Surrogate-model predictions

Task: estimate the ML-predicted DFT (r2SCAN) result for diffusion of Ta-site Na via Ta vacancies in bcc Ta.
Answer: migration barrier 1.05 eV